Neural-network predictions for possibly hypothetical materials (not calculations).

Sr₂Pd₃GaSi₄ [P4̄m2] was studied in ML-r²SCAN, where its elastic stiffness C33 equals 150 GPa.
Within ML-HSE, ScAg₅W₂S₁₀ [P6₃22] is found to have an optical polarizability of 66.8 Å³ per formula unit.
Y₅Ag₄Ga [P4/mmm] was studied in ML-r²SCAN, where its binding energy per atom relative to free atoms (SOC included) equals 3.90 eV per atom.
Within ML-r²SCAN+rVV10, amorphous Sn77Ga18Ge5 oxide (remark: a learned potential made the glass) is found to have an average bond length of 2.034 Å.